# Learned estimates of DFT results for materials that may not exist (not simulated directly)

[ML-r2SCAN] CaLaSi4Ag6Ir6 (space group P4/mmm): reflectivity at 633 nm = 53.2 %
[ML-r2SCAN] Mg2Cu15Pt2 (space group R-3m): reflectivity at 633 nm = 69.8 %
[ML-r2SCAN] SnZr6Sb2 (space group P-62m): reflectivity at 633 nm = 60.6 %
[ML-r2SCAN] Rh2SrP (space group Pnma): reflectivity at 633 nm = 51.1 %